Approximate values from a learned model for materials that may not exist (not simulated directly):

With ML-r²SCAN, we obtain for a neutral Nb vacancy in MgNb3In6 in P6322 (Nb-rich) a ΔE_f of 1.1 eV.

Calculations on the V_In[0] defect in calcium indium sulfide (CaIn2S4) in #70 (In-rich) with ML-r²SCAN yield a ΔE_f of 4.4 eV.